formula  symmetry  case  theory  remark  acceptor level (0/-1) above E$_{v}$ [eV]
BaSrZr$_{2}$SeS$_{5}$  P2$_{1}$/m, No. 11  barium vacancy (V$_{Ba}$)  ML-DFT-HSE06  further charges may be stable  0.33
CsScGeSe$_{3}$  P2$_{1}$/m, No. 11  antisite cesium on the scandium sublattice (Cs$_{Sc}$)  ML-DD-RSH-CAM  further charges may be stable  0.33
SrSi$_{2}$O$_{5}$  Pnma, No. 62  oxygen self-interstitial (O$_{i}$)  ML-DD-RSH-CAM  further charges may be stable  5.25
AlHf$_{3}$N$_{5}$  Cmcm, No. 63  aluminum self-interstitial (Al$_{i}$)  ML-DFT-HSE06  further charges may be stable  2.01
CaGa$_{2}$S$_{4}$  Fddd, No. 70  nickel on the gallium site (Ni$_{Ga}$)  ML-DFT-HSE06  further charges may be stable  0.82
Na$_{6}$ZnBr$_{8}$  Fm$\bar{3}$m, No. 225  bromine vacancy (V$_{Br}$)  ML-DD-RSH-CAM  further charges may be stable  5.33
Mg2HfO4  C2/m  Fe on Hf's site  ML-DFT-HSE06  further charges may be stable  1.37
Ga2Se3  P61  O on Se's site  ML-r²SCAN with HSE06 band edges  further charges may be stable  2.12
Nb$_{9}$VO$_{25}$  I$\bar{4}$, No. 82  chromium on the niobium site (Cr$_{Nb}$)  ML-r²SCAN with HSE06 band edges  further charges may be stable  2.13
AgSeO3F  P21  point defect Va_F  ML-DFT-HSE06  further charges may be stable  1.30
Cu$_{2}$HgSiTe$_{4}$  I$\bar{4}$2m, No. 121  lithium on the mercury site (Li$_{Hg}$)  ML-DFT-HSE06  further charges may be stable  0.03
Sn(IO$_{3}$)$_{4}$  P$\bar{1}$, No. 2  arsenic on the oxygen site (As$_{O}$)  ML-r²SCAN+rVV10 with HSE06 band edges  further charges may be stable  2.60